Estimates, from a fitted model

Sc0.33Ca0.67 (P6/mmm) | ML-estimated coefficient of linear thermal expansion | 25 ×10⁻⁶ K⁻¹
Hi all, just a reminder that the ML-estimated coefficient of linear thermal expansion of Mn2Sb0.9Bi0.1 is 26.9 10⁻⁶/K.